## SrZnGeSe4 in No. 40
ML-r2SCAN+rVV10 results
CBM effective mass: 0.47 m₀

## Ag2PdP2O7 in C2/c
ML-DFT-r2SCAN results
CBM effective mass: 2.9 m₀

## Mg7H13C16N37 in No. 155
ML-r2SCAN+rVV10 results
CBM effective mass: 3.0 m₀

## CsBiZnTe3 in No. 63
ML-r2SCAN+rVV10 results
CBM effective mass: 0.207 m₀

## C26H26N2O3S in No. 1
ML-r2SCAN+rVV10 results
CBM effective mass: 8.9 m₀

## Hg3Se2Cl2 in No. 13
ML-DFT-r2SCAN results
CBM effective mass: 0.31 m₀

## MgTiMoO6 in P312
ML-HSE06 with spin-orbit coupling where it matters, over all directions results
CBM effective mass: 1.73 m₀

## Zn2ZrF8 in No. 12
ML-DFT-r2SCAN results
CBM effective mass: 0.96 m₀